Calculated results with some random noise added

When an Al atom occupying a Ge lattice site paired with interstitial H in α-quartz GeO<sub>2</sub> (#152) is calculated with approximate hybrid DFT (HSE06), the pairing energy for (Al<sub>Ge</sub>–H<sub>i</sub>)<sup>×</sup> formed from Al<sub>Ge</sub>′ + H<sub>i</sub><sup>•</sup> (> 0 is attractive) is 0.83 eV.